Machine-learning estimates for real and hypothetical materials (not calculations)

Crystal  Symmetry  System  Functional  Remark  Result
Ru(0001) coating on α-MoB-structured WB(112)  -  -  ML-r2SCAN+rVV10  this method failed a lab check  interface separation energy 4.99 J/m²
RbLuZnWO6(001) surface  #4  -  ML-r2SCAN  -  ionization energy 3.92 eV
Sr2Cd2OS2F2  #139  -  ML-r2SCAN  without LO-TO splitting  highest phonon wavenumber at q = 0 (without LO–TO splitting) 441 cm^-1
Na2HgO2(101) surface  #139  from the bulk band edges  ML-HSE06  -  ionization energy 4.73 eV
InGa2AlO6  #193  -  ML-r2SCAN, quasi-harmonic to first order  -  mean linear thermal expansion coefficient at room temperature from r2SCAN 5.2 ×10⁻⁶ K⁻¹
AgW6Te8(10-11) surface  #148  -  ML-RPBE  -  energy of hydrogen adsorption with the revised Perdew–Burke–Ernzerhof (RPBE) functional 0.15 eV
TbCoC2  #38  -  ML-r2SCAN, quasi-harmonic to first order  -  mean linear thermal expansion coefficient at room temperature from r2SCAN 7.3 ×10⁻⁶ K⁻¹
PmAlO3(0001) surface  #167  -  ML-r2SCAN  4f levels left out  ionization energy 6.37 eV